Estimates, from a fitted model

Columns: ML-estimated direct bandgap [electron volts]; ML-estimated Young's modulus [GPa]; ML-estimated highest optical phonon frequency [cm^-1]; ML-estimated fundamental gap [electron volts]
Hf$_{0.5}$Ta$_{0.5}$N$_{0.9}$O$_{1.1}$ (space group P2$_1$/c): 2.5 307 858 2.12
NiC$_{0.1}$Mo$_{0.9}$O$_4$: 2.9 126 1069 2.23
RhFeTa$_4$O$_{13}$: 1.9 234 893 2.03
Cs$_2$AgBiBr$_{1.5}$I$_{4.5}$: 2.1 21.0 158 1.99
ordered In$_{2.5}$Ga$_{0.5}$P$_5$B$_2$: 1.9 126 742 1.61
RhGe$_3$As$_3$: 0.9 144 293 0.82
BaRbAsS$_4$: 3.0 24.7 449 2.93
Al$_2$SmO$_4$: 5.9 176 863 5.61
NaC$_{0.7}$N$_{0.3}$: 4.1 36.7 1873 3.39
Ga$_4$SiC$_4$ (space group P6$_3$mc): 2.7 239 882 2.06
AlLiInS: 2.1 53 423 1.54
Fe$_{1.37}$V$_{0.63}$O$_3$ (space group R$\bar{3}$c): 1.5 165 717 1.11
Sr5La3IO9: 4.7 104 567 4.41
Rb$_2$LaInGe$_2$Pd: 0.79 39.3 262 0.58
SrAsO3: 4.8 86 836 4.07
EuAgSbS$_4$: 1.1 43.9 347 1.26
CuScSe$_2$: 1.6 81 266 1.29
BiAg$_3$S$_3$: 1.7 24.0 306 1.57
CoGe$_3$P$_3$ (space group P2$_1$): 1.1 168 400 0.91